Properties predicted by machine learning (not simulated directly).

At the ML-r2SCAN+SOC level, C20H14O2 (space group P-1) shows a spin splitting ΔCB of 0.0 meV.

At the ML-r2SCAN+SOC level, HfO5Se (space group I4/mmm) shows a spin splitting ΔCB of 0.0 meV.

At the ML-r2SCAN+SOC level, ordered Rb0.625K0.375Cl (space group R-3m) shows a spin splitting ΔCB of 0.0 meV.

At the ML-r2SCAN+SOC level, F2O2S (space group P4/mmm) shows a spin splitting ΔCB of 0.0 meV.

At the ML-r2SCAN+SOC level, GeMg4O8Si (space group F-43m) shows a spin splitting ΔCB of 0.0 meV.

At the ML-r2SCAN+SOC level, Sr5UNbN7 (space group R3) shows a spin splitting ΔCB of 4.7 meV.

According to ML-r2SCAN+SOC, ScYS3 (space group Pnma) has a spin splitting ΔCB of 0.0 meV.

According to ML-r2SCAN+SOC, C14H16N4S2Ti (space group P-1) has a spin splitting ΔCB of 0.0 meV.

At the ML-r2SCAN+SOC level, BaHfCu2Se7S (space group C2/c) shows a spin splitting ΔCB of 0.0 meV.

According to ML-r2SCAN+SOC, rubidium potassium thallium bromide (RbKTl2Br4) (space group P2/m) has a spin splitting ΔCB of 0.0 meV.

According to ML-r2SCAN+SOC, strontium copper scandium telluride (SrCuScTe3) (space group Cmcm) has a spin splitting ΔCB of 0.0 meV.

According to ML-r2SCAN+SOC, BF2LiO (space group P21/c) has a spin splitting ΔCB of 0.0 meV.

At the ML-r2SCAN+SOC level, Rb4RaHPd2Cl13 (space group Pm) shows a spin splitting ΔCB of 0.0 meV.

At the ML-r2SCAN+SOC level, silver magnesium tin selenide (Ag2MgSnSe4) (space group I-4) shows a spin splitting ΔCB of 0.0 meV.

At the ML-r2SCAN+SOC level, tetragonal Ag2HgI4 shows a spin splitting ΔCB of 0.0 meV.

According to ML-r2SCAN+SOC, strontium zinc oxide (SrZn3O4) (space group Pmn21) has a spin splitting ΔCB of 0.0 meV.

At the ML-r2SCAN+SOC level, nickel hafnium oxide (NiHfO3) (space group I4/mcm) shows a spin splitting ΔCB of 0.0 meV.

According to ML-r2SCAN+SOC, Ga2SSe2 (space group P21) has a spin splitting ΔCB of 0.1 meV.

According to ML-r2SCAN+SOC, silver sodium selenide (AgNaSe) (space group Cmcm) has a spin splitting ΔCB of 0.0 meV.

At the ML-r2SCAN+SOC level, C6H16Na2Cl4N2 (space group P21/c) shows a spin splitting ΔCB of 0.0 meV.

At the ML-r2SCAN+SOC level, yttrium bismuth selenide (YBi3Se6) (space group P21/m) shows a spin splitting ΔCB of 0.0 meV.

According to ML-r2SCAN+SOC, B15CaLa2O30Rb7 (space group R32) has a spin splitting ΔCB of 0.0 meV.

At the ML-r2SCAN+SOC level, BCl2CsNi2O3 (space group R32) shows a spin splitting ΔCB of 0.5 meV.

At the ML-r2SCAN+SOC level, Y3AgF10 (space group Fm-3m) shows a spin splitting ΔCB of 0.0 meV.